ML-r²SCAN gives rhombohedral Co₄Ga₂₁Y₈ [R3̄m, #166] a vibrational free energy F_vib at T = 100 K of 24 meV atom⁻¹.

ML-r²SCAN+rVV10 gives triclinic C₇H₈AuBrN₂ [P1̄, #2] a vibrational free energy F_vib at T = 100 K of 203 meV atom⁻¹.

ML-r²SCAN+U gives trigonal CoO₆TeTi [P3̄1c, #163] a vibrational free energy F_vib at T = 100 K of 72 meV atom⁻¹.

ML-r²SCAN+rVV10 gives orthorhombic K₄NiS₇Si₂ [Pbcn, #60] a vibrational free energy F_vib at T = 100 K of 36 meV atom⁻¹.

ML-r²SCAN gives monoclinic AsHfPd₂Sb₂Sn₃ [Cm, #8] a vibrational free energy F_vib at T = 100 K of 15 meV atom⁻¹.

ML-r²SCAN predicts that rhombohedral ErNaO₂ [R3̄m, #166] has a vibrational free energy F_vib at T = 100 K of 50 meV atom⁻¹.

ML-r²SCAN gives orthorhombic Co₅S₉Se [Pnnm, #58] a vibrational free energy F_vib at T = 100 K of 46 meV atom⁻¹.

ML-r²SCAN+rVV10 gives orthorhombic GaI₄Na [Pnma, #62] a vibrational free energy F_vib at T = 100 K of 4 meV atom⁻¹.

ML-r²SCAN predicts that tetragonal Cu₂InSe₄Tl [I4̄2m, #121] has a vibrational free energy F_vib at T = 100 K of 15 meV atom⁻¹.

ML-r²SCAN+U+rVV10 gives orthorhombic ClOV [Pmmn, #59] a vibrational free energy F_vib at T = 100 K of 56 meV atom⁻¹.

ML-r²SCAN predicts that tetragonal F₈In₂Mg [P4/mcc, #124] has a vibrational free energy F_vib at T = 100 K of 50 meV atom⁻¹.

ML-r²SCAN+rVV10 predicts that rhombohedral AsBeBiCa₂ [R3, #146] has a vibrational free energy F_vib at T = 100 K of 30 meV atom⁻¹.